ML estimates for real and hypothetical materials (not calculations):

[ML-r2SCAN+U] MgMn4O8 [Pca21]: incompressibility = 112 GPa
[ML-DFT (r2SCAN)] Li3Sc2BiS6 [P21/c]: incompressibility = 56 GPa
[ML-DFT (r2SCAN)] KBiP4O12 [P21]: incompressibility = 42.2 GPa
[ML-r2SCAN+rVV10] SnCF8 [Cm]: incompressibility = 15.9 GPa
[ML-DFT (r2SCAN)] Sc12TiIn3 [P4/mmm]: incompressibility = 64 GPa
[ML-DFT (r2SCAN)] Nb3Al5ZnCu3 [P3m1]: incompressibility = 149 GPa
[ML-DFT (r2SCAN)] Ba2Mg3ZnGe4 [P-4m2]: incompressibility = 49.5 GPa
[ML-r2SCAN+U] LiCaMnF6 [C2/c]: incompressibility = 63 GPa
[ML-r2SCAN+rVV10] NaLaHf2S6 [C2/m]: incompressibility = 35.8 GPa
[ML-DFT (r2SCAN)] Sr4Zn14GaCu10 [P1]: incompressibility = 75 GPa
[ML-DFT (r2SCAN)] ScSmTeO6 [P312]: incompressibility = 150 GPa
[ML-DFT (r2SCAN)] Zr3Pd2Si4 [C2/m]: incompressibility = 159 GPa
[ML-r2SCAN+rVV10] Lu2SSe [R-3m]: incompressibility = 100 GPa
[ML-DFT (r2SCAN)] Zn2In2N3 [P-3m1]: incompressibility = 118 GPa
[ML-r2SCAN+rVV10] Pr3NpTe2 [C2/c]: incompressibility = 55 GPa
[ML-DFT (r2SCAN)] Ag4Zr2Si3O12 [Cmm2]: incompressibility = 125 GPa